Machine-learning estimates for possibly hypothetical materials (not calculations)

We ran ML-HSE06 + SOC on GaAs0.25Sb0.75/In0.5Al0.0625Ga0.4375As on InAs(001) (remark: this method failed a lab check) and found that its Ec(In0.5Al0.0625Ga0.4375As) - Ec(GaAs0.25Sb0.75) is -0.4 eV.
When the junction between CdSe and In0.625Al0.375As0.875P0.125, strained to CdSe0.5Te0.5 (110) is calculated with ML-HSE06 + SOC (remark: this method failed a lab check), the Ec(In0.625Al0.375As0.875P0.125) - Ec(CdSe) is -0.1 eV.
We ran ML-HSE06 + SOC on CdS0.625Te0.375/Hg0.5625Zn0.4375S0.6875Se0.3125 on InP(001) (remark: this method failed a lab check) and found that its Ec(Hg0.5625Zn0.4375S0.6875Se0.3125) - Ec(CdS0.625Te0.375) is -0.5 eV.
When the junction between In0.8125Al0.0625Ga0.125P and Zn0.3125Cd0.1875Mg0.5Se, strained to Zn0.25Cd0.75Se (001) is calculated with ML-HSE06 + SOC (remark: this method failed a lab check), the Ec(Zn0.3125Cd0.1875Mg0.5Se) - Ec(In0.8125Al0.0625Ga0.125P) is 0.3 eV.
We ran ML-HSE06 + SOC on the junction between HgxMg1−xTe (x = 0.625) and CdS1−xTex (x = 0.75), strained to CdTe (001) (remark: this method failed a lab check) and found that its Ec(CdS0.25Te0.75) - Ec(Hg0.625Mg0.375Te) is 0.2 eV.
When the junction between ZnS0.25Se0.5Te0.25 and In0.4375Al0.5625As0.875Sb0.125, strained to In0.25Al0.75As (001) is calculated with ML-HSE06 + SOC (remark: this method failed a lab check), the Ec(In0.4375Al0.5625As0.875Sb0.125) - Ec(ZnS0.25Se0.5Te0.25) is 0.0 eV.
When the junction between InxGa1−xAs (x = 0.25) and InxAl1−xP (x = 0.9375), strained to GaAs (001) is calculated with ML-HSE06 + SOC (remark: this method failed a lab check), the Ec(In0.9375Al0.0625P) - Ec(In0.25Ga0.75As) is 0.2 eV.
We ran ML-HSE06 + SOC on AlSb/In0.875Ga0.125As on GaAs(001) (remark: this method failed a lab check) and found that its Ec(In0.875Ga0.125As) - Ec(AlSb) is -0.5 eV.
When the junction between ZnSe1−xTex (x = 0.0625) and Al0.75Ga0.25As0.375P0.625, strained to GaAs (001) is calculated with ML-HSE06 + SOC (remark: this method failed a lab check), the Ec(Al0.75Ga0.25As0.375P0.625) - Ec(ZnSe0.9375Te0.0625) is 0.0 eV.
When the junction between Al0.375Ga0.625As0.25Sb0.75 and InxAl1−xSb (x = 0.6875), strained to In0.5Al0.5Sb (001) is calculated with ML-HSE06 + SOC (remark: this method failed a lab check), the Ec(In0.6875Al0.3125Sb) - Ec(Al0.375Ga0.625As0.25Sb0.75) is 0.3 eV.
We ran ML-HSE06 + SOC on the junction between Zn0.375Mg0.625S0.1875Te0.8125 and Al0.375Ga0.625As0.625Sb0.375, strained to GaSb (001) (remark: this method failed a lab check) and found that its Ec(Al0.375Ga0.625As0.625Sb0.375) - Ec(Zn0.375Mg0.625S0.1875Te0.8125) is -0.6 eV.
When the junction between AlxGa1−xSb (x = 0.125) and AlxGa1−xAs (x = 0.25), strained to InP (001) is calculated with ML-HSE06 + SOC (remark: this method failed a lab check), the Ec(Al0.25Ga0.75As) - Ec(Al0.125Ga0.875Sb) is -0.5 eV.